Estimated by a model fitted to DFT

crystal  symmetry  system  theory  remark  result
SiC  F-43m  Lu hopping via vacancies, 3C, on Si's site, paired with a vacancy of Si, charge -2  ML-r2SCAN  -  migration enthalpy 4.02 eV
rutile TiO2  -  substitutional Hf on the Ti site and the Ta-on-Ti substitution side by side  ML-HSE06  shallow levels aren't counted  +1/0 thermodynamic level below the CBM 0.21 eV
hafnon (HfSiO4)  -  1NN complex of one Cd atom in place of a host Si atom with substitutional Zn on the Hf site  surrogate HSE06  -  fixed-charge binding energy for Cd_Si(-2) + Zn_Hf(-2) → Cd_Si–Zn_Hf(-4) -1.18 eV
HfO2  Pca21  Pd(i)^0, polar orthorhombic  estimated r2SCAN  -  kinetic barrier to long-range diffusion 1.16 eV
tetragonal ZrO2  -  -1 state of B_int  ML-r2SCAN  -  energy barrier for diffusion (excluding formation) 1.62 eV
bixbyite In2O3  Ia-3  Be_In-Zr_In pair  estimated HSE06  -  binding energy of the +2 complex -0.06 eV
low quartz (silicon dioxide)  -  complex formed by vanadium in an interstitial position and hydrogen in an interstitial position  ML-predicted HSE06  -  binding energy ((H_i–vanadium_i)^{•} from H_i^{•} + vanadium_i^{×}, energy cost of separating the pair) 2.64 eV
diamond cubic Si  Fd-3m  Ga substituting for Si adjacent to a single Ag atom replacing Si  ML-HSE06  -  binding energy associated with Ag_Si(0) + Ga_Si(-1) → Ag_Si–Ga_Si(-1) 0.67 eV
orthorhombic Si2N2O  -  In on Si's site next to W on Si's site  estimated HSE06  shallow levels aren't counted  transition level below conduction band (+1/0) 3.74 eV
wurtzite BeO  P63mc  one H atom in an interstitial position and the Cd-on-Be substitution side by side  ML-predicted HSE06  shallow levels aren't counted  position of the +2/+1 level above the VBM 0.32 eV
theta-Al2O3  -  P at a site normally held by O and Y at a site normally held by Al side by side  estimated HSE06  -  binding energy at E_F = mid-gap 0.03 eV
rock-salt MgO  -  complex of Te at an O site and an extra, interstitial H atom  ML-predicted HSE06  -  reaction energy gain for Te_O(0) + H_i(-1) → Te_O–H_i(-1) 0.42 eV
BN  F-43m  one Si atom in place of a host B atom as a nearest neighbour of the C_N substitutional defect  estimated HSE06  -  binding energy of the neutral pair 5.78 eV
Hf0.5Zr0.5O2 in hafnia's polar orthorhombic form, with Hf and Zr in alternate (001) planes  -  1NN complex of the Cu_Zr substitutional defect with W on the Zr sublattice  ML-HSE06  shallow levels aren't counted  -4/-5 transition level relative to the CBM (downward) 0.23 eV
diamond (C)  -  V_C-Cl_i pair  surrogate HSE06  -  binding energy (positive if they attract) (v_C(0) + Cl_i(+1) → v_C–Cl_i(+1)) 6.38 eV
bixbyite Sc2O3  -  nearest-neighbour configuration of Ga at a site normally held by Sc and a single Se atom replacing O  ML-predicted HSE06  -  fixed-charge binding energy (q = -2) 0.96 eV
wurtzite AlN  P63mc  Lu on Al's site next to a vacancy of Al  surrogate HSE06  shallow levels aren't counted  -1/-2 ionization level above the VBM 2.34 eV
ZB InP  -  single Be atom replacing In immediately neighbouring an extra Be atom between lattice sites  ML-estimated HSE06  -  pair binding energy for a Fermi level at mid-gap 1.15 eV
LaAlO3  -  Br atom at an interstitial site carrying total charge +1, rhombohedral  estimated r2SCAN  -  migration barrier 1.56 eV
zircon-type ZrSiO4  -  aluminum substituting for zirconium paired with yttrium at a zirconium site  ML-predicted HSE06  -  equilibrium binding energy at the valence band's top 0.72 eV
zinc-blende AlAs  -  nearest-neighbour pair of Si substituting for As and Li occupying one Al site  ML-predicted HSE06  shallow levels aren't counted  transition level above valence band (0/-1) 0.2 eV
SnO  P4/nmm  Si_O–V_O complex [+2], tetragonal  ML-r2SCAN  -  migration barrier 1.62 eV
zinc-blende GaSb  -  1NN complex of substitutional Ag on the Ga site with the Zn_Ga substitutional defect  estimated HSE06  -  binding energy (positive if they attract) (Ag_Ga(0) + Zn_Ga(-1) + h⁺ → Ag_Ga–Zn_Ga(0)) 0.12 eV
zinc-blende GaP  -  nearest-neighbor pair of Ta replacing a Ga atom and Mg in place of one Ga atom  ML-estimated HSE06  -  binding energy of the neutral pair 1.75 eV